Machine-learning estimates for known or invented materials (not calculations):

Ca2N on ZnO(10-10); ML-r2SCAN with HSE06 band edges (remark: this method failed a lab check); Schottky barrier to the conduction band -0.12 eV
nickel monoaluminide (110)/TaRuSb(110) stack; ML-r2SCAN+rVV10 with HSE06 band edges (remark: this method failed a lab check); Schottky barrier to the conduction band 0.49 eV
amorphous silicon potassium oxide (K/(Si+K) = 0.11); ML-r2SCAN+rVV10 (remark: a learned potential made the glass); Young modulus 57 GPa
amorphous tin indium hafnium oxide (In/(Sn+In+Hf) = 0.43, Hf/(Sn+In+Hf) = 0.1); ML-r2SCAN+rVV10 (remark: a learned potential made the glass); formation energy per atom (E_form) -1.98 eV/atom
Mg₁₈Hg₁₇SnTe₃₆ in #5; ML-r2SCANh; formation energy from the elements -0.66 eV/atom
SmPd₂Si in #62; ML-r²SCAN; compression modulus 128 GPa
CaY3Zr2N6 in C2/m; ML-r²SCAN; shear elastic modulus 142 GPa
Y₂PdGe in #11; ML-r²SCAN; ρ(300 K) 64 μΩ cm
Y₃Ag₆Sn₅ in #71, neutral Ag vacancy (V_Ag), Ag-rich; ML-r²SCAN; energy of formation 0.42 eV
In0.6875Ga0.3125As/AlAs on AlP0.8125Sb0.1875(001); ML-HSE06 with spin–orbit coupling (remark: this method failed a lab check); conduction band step from In₀.₆₈₇₅Ga₀.₃₁₂₅As to AlAs 0.53 eV
titanium(0001)/ML antimonene contact; ML-r2SCAN+rVV10; unrelaxed W_sep 2.21 J/m2
Sn₁₆SeS₃₁ in #160, (0001) slab; an ML model of the study of adsorption in HSE06 (starting from r2SCAN's structures); hydrogen adsorption energy calculated with the HSE06 hybrid functional 0.10 eV
Ga2NiIr in Fm-3m; ML-r²SCAN; shear elastic modulus 31.9 GPa
SrCa₂GeI₂ in #5; ML-HSE06; predicted band gap E_g 1.23 eV
KMn₅Ge₃ in #129, (001) slab; ML-r²SCAN; WF 1.69 eV
CaTh₂Ge₃B₄ in #39; ML-r²SCAN; ω_p 3.53 eV